Estimated by a model fitted to DFT

ML-predicted r2SCAN+rVV10 gives P6_3/mmc Re(0001)/Fm-3m Co2MnAl(111) an ideal work of separation of 4.99 J m⁻². ML-predicted r2SCAN+rVV10 predicts that Pm-3m LaAlO3(110)/P6_3/mmc CuScO2(11-20) has an ideal work of separation of 1.82 J m⁻². ML-predicted r2SCAN+rVV10 predicts that R-3 ZnPdF6(01-12)/Cm ScAl3N4(010) [wurtzite (11-20)] has an ideal work of separation of 3.62 J m⁻². ML-predicted r2SCAN+rVV10 predicts that P6_3/mmc Hf2S(10-12)/Pm-3m MgAu(100) has an ideal work of separation of 3.25 J m⁻². ML-predicted r2SCAN+rVV10 gives P6/mmm LaCu2(10-10)/R-3m SrUO4(01-12) (remark: this method failed a lab check: work of separation) an ideal work of separation of 2.06 J m⁻². ML-predicted r2SCAN+rVV10 gives R-3m ScAlCO(10-11) on P63/mmc BN(0001) an ideal work of separation of 0.44 J m⁻². ML-predicted r2SCAN+rVV10 predicts that Fm-3m K2Se(110)/Fm-3m Xe(110) has an ideal work of separation of 0.13 J m⁻². ML-predicted r2SCAN+rVV10 predicts that Fd-3m MgCu2(100)/Pm-3n Mo3Ge(100) has an ideal work of separation of 3.66 J m⁻². ML-predicted r2SCAN+rVV10 gives I-42d CdSiAs2(101)/Fd-3m Ge(110) an ideal work of separation of 1.31 J m⁻². ML-predicted r2SCAN+rVV10 gives Pm-3m TiRe(100) on P63/mmc Zn(10-10) an ideal work of separation of 3.53 J m⁻². ML-predicted r2SCAN+rVV10 gives Pm-3m AuZn(100)/P6/mmm AlB2(0001) an ideal work of separation of 2.52 J m⁻². ML-predicted r2SCAN+rVV10 predicts that Fd-3m HfMo2(111)/P4/mmm MnGa(001) has an ideal work of separation of 4.53 J m⁻². ML-predicted r2SCAN+rVV10 predicts that Cmcm V2B3(010)/I4/mcm Fe2B(101) has an ideal work of separation of 4.93 J m⁻². ML-predicted r2SCAN+rVV10 gives Fm-3m ZrB12(111)/Pn-3m SiC2N4(111) (remark: this method failed a lab check: work of separation) an ideal work of separation of 1.36 J m⁻². ML-predicted r2SCAN+rVV10 gives Cmcm Y3Ge4(001)/P6_3/mmc Ti(10-10) an ideal work of separation of 3 J m⁻². ML-predicted r2SCAN+rVV10 predicts that Pm-3m TmMg(100) on Fm-3m SrTe(100) (remark: this method failed a lab check: work of separation) has an ideal work of separation of 0.92 J m⁻². ML-predicted r2SCAN+rVV10 predicts that P-6m2 MoP(10-10)/P-6m2 TaN(10-10) has an ideal work of separation of 1.12 J m⁻². ML-predicted r2SCAN+rVV10 gives 6H SiC(0001)B on R-3m NaRhO2(0001) an ideal work of separation of 2.21 J m⁻². ML-predicted r2SCAN+rVV10 predicts that CoAl(110) on an In2O3(11−20) (corundum type) substrate (remark: this method failed a lab check: a work of adhesion's change between two substrates) has an ideal work of separation of 2.19 J m⁻². ML-predicted r2SCAN+rVV10 predicts that Pm-3m LaPd3(100)/Fm-3m Co2MnGa(100) has an ideal work of separation of 4.68 J m⁻². ML-predicted r2SCAN+rVV10 predicts that Pnma PtSi(011) on P42/mnm MoO2(100) has an ideal work of separation of 1.4 J m⁻². ML-predicted r2SCAN+rVV10 gives P6_3mc CdBr2(0001)/Fd-3m ZnRh2O4(110) an ideal work of separation of 0.87 J m⁻². ML-predicted r2SCAN+rVV10 predicts that Fm-3m LuS(100)/Fd-3m Ti2C(100) has an ideal work of separation of 1.76 J m⁻². ML-predicted r2SCAN+rVV10 gives Pm-3m LaCd(100)/F-43m GaAs(110) (remark: this method failed a lab check: work of separation) an ideal work of separation of 2.07 J m⁻². ML-predicted r2SCAN+rVV10 gives P4/mmm CuAu(001)/Pm-3m LaMg(110) an ideal work of separation of 2.64 J m⁻². ML-predicted r2SCAN+rVV10 predicts that Im-3m Cr(111)/P6_3/mmc Sr(10-10) has an ideal work of separation of 1.95 J m⁻². ML-predicted r2SCAN+rVV10 gives Pnnm Pd2B(010)/Fm-3m PbS(100) (remark: this method failed a lab check: work of separation) an ideal work of separation of 1.19 J m⁻². ML-predicted r2SCAN+rVV10 predicts that Fm-3m LuS(100)/P4/mbm Mo3B2(100) has an ideal work of separation of 2.38 J m⁻². ML-predicted r2SCAN+rVV10 gives Pbcn Rh2S3(010) on R-3m KDyS2(10-14) an ideal work of separation of 0.67 J m⁻². ML-predicted r2SCAN+rVV10 gives P-3m1 ZrTe2(0001)/C2/m TaAs2(20-1) an ideal work of separation of 0.44 J m⁻². ML-predicted r2SCAN+rVV10 gives Pm-3n V3Sb(111)/Pm-3m LaPb3(111) an ideal work of separation of 2.38 J m⁻². ML-predicted r2SCAN+rVV10 gives P-3m1 Sc2C(01-11)/P4_2/mnm SnO2(110) (remark: this method failed a lab check: work of separation) an ideal work of separation of 3.35 J m⁻².